ML-DFT-r2SCAN gives Ti₅CoBi₂P (titanium cobalt bismuth phosphide) (Pmn2₁) an estimated band gap of 0.0 eV.
ML-DFT-r2SCAN predicts that the copper–holmium anti-site defect pair in Cu2 Ho2 O5 (Pna2₁, No. 33) (charge: 0) has an energy to exchange two nearby atoms of 2.0 eV.
ML-DFT-r2SCAN predicts that BaSr₄Ca₂Si₄SnO₁₆ (P2₁2₁2₁) (temperature: 300 K) has an isotopically pure lattice thermal conductivity of 1.2 W/(m K).
ML-r²SCAN with HSE06 band edges gives Ge_In in Zn₃InGaO₆ (zinc indium gallium oxide) (R3m) (remark: further charges may be stable) a transition level above valence band (+1/0) of 2.8 eV.
ML-DFT-r2SCAN gives Ta₃Zn₉Ni₄Pd₃ intermetallic (Cmcm) (remark: without LO-TO splitting) a highest zone-center phonon of 275 cm-1.
ML-r²SCAN+D3 gives glassy Te-Se-Ge (17 at.% Se and 11 at.% Ge, balance Te) (remark: a learned potential made the glass) a formation energy of 0.1 eV/atom.
ML-DFT-r2SCAN gives Nd₇VO₄Se₈ (Pbam) an electronic permittivity of 6.6.
ML-r²SCAN+rVV10 with HSE06 band edges gives the rhombohedral MoS₂ (0001)/cubic InP (111)A heterojunction, fit 2 a valence offset (film less substrate) of -0.6 eV.
ML-DFT-r2SCAN predicts that Ru at infinite dilution in fcc copper has a heat of solution from its element of 1.1 eV.
ML-DFT-HSE06 gives Nd2Ti3O9 (P-3c1) (remark: 4f levels left out) an estimated band gap of 3.9 eV.
ML-DFT-r2SCAN predicts that Nb10Ga2N9 (P-6m2) has a formation energy of -1.1 eV/atom.
ML-r²SCAN+rVV10 gives the (311̄) surface plane of BaSr₅S₆ (barium strontium sulfide) (C2/m) a surface energy of 0.6 J/m2.